Estimates for ideal, clean interfaces

| Formula | Method | Work of separation W_sep [J/m^2] |
|---|---|---|
| NbB(010)/V2AlC(0001) | estimated r²SCAN+rVV10 | 4.76 |
| Ni3S2(10-11)/ScGe(001) | estimated r²SCAN+rVV10 | 1.63 |
| ZrSiSe(001)/Ta2N(11-2-1) | estimated r²SCAN+rVV10 | 1.48 |
| Pd3Sn(110)/Gd2BiO2(101) | estimated r²SCAN+rVV10 | 1.9 |
| PbTe(100)/LaSF(001) | estimated r²SCAN+rVV10 | 0.38 |
| Ba2SnO4(001)/KAuO2(010) | estimated r²SCAN+rVV10 | 0.35 |
| FeCo(110)/TaP(103) | estimated r²SCAN+rVV10 | 3.56 |
| CuSe2(010)/Fe2B(001) | estimated r²SCAN+rVV10 | 2.6 |